Predictions of a model fitted to DFT for materials that may not exist

ML-r2SCAN run on BiFe₅S₈V₁₄ in No. 1 finished: Im(ε) at 633 nm = 24.7
ML-r2SCAN run on Ba₃Ga₈In₁₁Mg₁₁ in No. 187 finished: Im(ε) at 633 nm = 29.2
ML-r2SCAN run on Sm2Mg2As3 in Fmmm finished: Im(ε) at 633 nm = 6.6
ML-r2SCAN run on FeSmSn in No. 194 finished: Im(ε) at 633 nm = 14.3
ML-r2SCAN+rVV10 run on In4AgBi3IrAu3 in P-1 finished: Im(ε) at 633 nm = 24.9
ML-r2SCAN run on AgAlSr in No. 44 finished: Im(ε) at 633 nm = 20.6
ML-r2SCAN run on Ga₄InY₂Zn₃ in No. 115 finished: Im(ε) at 633 nm = 29.5
ML-r2SCAN run on BaGe₂Zn₂ in No. 147 finished: Im(ε) at 633 nm = 20.8
ML-r2SCAN run on AlMo₁₄Nb in No. 65 finished: Im(ε) at 633 nm = 32.3
ML-r2SCAN run on Ga₃Nb₂Rh₅Zr₂₀ in No. 97 finished: Im(ε) at 633 nm = 23.1
ML-r2SCAN+rVV10 run on Tl2HfS2 in R-3m finished: Im(ε) at 633 nm = 8.5
ML-r2SCAN+rVV10 run on BiCu₅S₂ in No. 139 finished: Im(ε) at 633 nm = 11.8
ML-r2SCAN run on AsIn₂Pd₈ in No. 71 finished: Im(ε) at 633 nm = 18.5
ML-r2SCAN run on Ca₂CuNi₂ in No. 71 finished: Im(ε) at 633 nm = 15.6
ML-r2SCAN run on PrZr2Cd9In18 in Fmm2 finished: Im(ε) at 633 nm = 31.4
ML-r2SCAN run on Y3AgAl3 in C2/m finished: Im(ε) at 633 nm = 13.1
ML-r2SCAN run on Au₁₂Cu₃Ga₂Pd₃Rh in No. 139 finished: Im(ε) at 633 nm = 16.1
ML-r2SCAN run on YPGe2 in I41/amd finished: Im(ε) at 633 nm = 19.7
ML-r2SCAN run on Ca₃Sc₅ in No. 140 finished: Im(ε) at 633 nm = 10.9
ML-r2SCAN run on Ge₄Ni₄Ti₂Y in No. 71 finished: Im(ε) at 633 nm = 22.2
ML-r2SCAN run on CuHf₂In₂Ir₂Sb in No. 115 finished: Im(ε) at 633 nm = 18.4
ML-r2SCAN run on Ag₄InPd₃Zr₂ in No. 115 finished: Im(ε) at 633 nm = 17.1
ML-r2SCAN run on AsPd₅Zr in No. 123 finished: Im(ε) at 633 nm = 31.4
ML-r2SCAN run on AsAuC₂Ti₄ in No. 187 finished: Im(ε) at 633 nm = 16.0